A fitted model's guesses for real and hypothetical materials (not first-principles results).

compound; functional; remark; n-type Schottky barrier height [eV]
ScNi/AlGaN2(10-10) interface; ML-r²SCAN with HSE06 band edges; this method failed a lab check; 1.5
VPt3 on SiGe(110); ML-r²SCAN with HSE06 band edges; this method failed a lab check; 0.8
Be4B/Ga2AsSb(001) interface; ML-r²SCAN with HSE06 band edges; this method failed a lab check; 0.0
RhPb2 on AlGaN2(000-1); ML-r²SCAN with HSE06 band edges; this method failed a lab check; 3.0
ScPd/AlGaN2(000-1) interface; ML-r²SCAN with HSE06 band edges; this method failed a lab check; 1.5
Nb3Ga2/GaN(000-1) interface; ML-r²SCAN with HSE06 band edges; this method failed a lab check; 1.1
V3Si/GaN(0001) interface; ML-r²SCAN with HSE06 band edges; this method failed a lab check; 0.4
HfGa3/AlN(10-10) interface; ML-r²SCAN with HSE06 band edges; this method failed a lab check; 2.3
PdSn4 on Ge(111); ML-r²SCAN with HSE06 band edges; this method failed a lab check; 0.7
LaGe/ZnO(000-1) interface; ML-r²SCAN with HSE06 band edges; this method failed a lab check; 0.0
ReO3 on AlP(001); ML-r²SCAN with HSE06 band edges; this method failed a lab check; 1.3
Ti3AlC2/SiGe(001) interface; ML-r²SCAN with HSE06 band edges; this method failed a lab check; 0.5
AuZn/AlP(001) interface; ML-r²SCAN with HSE06 band edges; this method failed a lab check; 1.0
YPt2 on O-terminated diamond(001); ML-r²SCAN with HSE06 band edges; this method failed a lab check; 4.2
YRh5/AlN(000-1) interface; ML-r²SCAN with HSE06 band edges; this method failed a lab check; 2.2
WN on Si(111); ML-r²SCAN with HSE06 band edges; this method failed a lab check; 0.3